# Predictions of a model fitted to DFT for real and hypothetical materials (not calculations)

With ML-r2SCAN with HSE06 band edges, we obtain for β-Ga2O3(001) with a Fe2B overlayer (remark: this method failed a lab check) a Schottky barrier Φn of 0.47 eV.
Calculations on a carbon atom occupying an arsenic lattice site (C_As) in calcium strontium arsenide (Ca2SrAs4) (#43) with ML-HSE06 (remark: further charges may be stable) yield an ε(0/1-) − Ev of 0.91 eV.